Estimated by a model fitted to DFT

crystal, functional, remark, W_sep [J/m²]
P-3m1 Ge2Sb2Te5(0001) on F-43m CdS(111)A, estimated r2SCAN+rVV10, -, 0.3
LaSn3(100)/TiSi2(111) [Fddd], estimated r2SCAN+rVV10, -, 1.8
Ta2Si(211)/Mo(110), estimated r2SCAN+rVV10, -, 5.5
Ra(110)/MgBe2N2(0001), estimated r2SCAN+rVV10, this method failed a lab check: work of separation, 0.5
ZnSe(110)/Bi2O2Te(103), estimated r2SCAN+rVV10, -, 0.5
Ag(110)/InGaO3(0001), estimated r2SCAN+rVV10, this method failed a lab check: work of separation, 0.9
Ac2O3(0001)/NaAlF4(010), estimated r2SCAN+rVV10, -, 0.8
Pbcn W2C(010) on Pm-3n W(110), estimated r2SCAN+rVV10, -, 5.9
FeAl6(001)/Ag2F(10-10), estimated r2SCAN+rVV10, -, 3.2
TiAl3(001)/Ag2ZnSnS4(001), estimated r2SCAN+rVV10, this method failed a lab check: work of separation, 1.9
ZrNi3(10-10)/Na(110), estimated r2SCAN+rVV10, -, 1.5
Hf(0001)/TiSi2(001) [Cmcm], estimated r2SCAN+rVV10, -, 4.2
Ni3S2(10-11)/NaTmS2(10-14), estimated r2SCAN+rVV10, this method failed a lab check: work of separation, 1.2
Fm-3m Pd(111) on P6/mmm TiB2(0001), estimated r2SCAN+rVV10, -, 5.9
rhombohedral CuAlO2(01-12)/InSe(0001) [P63/mmc], estimated r2SCAN+rVV10, -, 0.3
NaMgF3(001)/LaTaO4(100), estimated r2SCAN+rVV10, -, 1